Machine-learning estimates, not calculations

| compound | space group | system | functional | binding energy (positive if they attract) (between neutral defects) [eV] |
|---|---|---|---|---|
| diamond cubic Si | Fd-3m | As on the Si sublattice in the first coordination shell of an interstitial Li atom | ML-estimated HSE06 | 0.04 |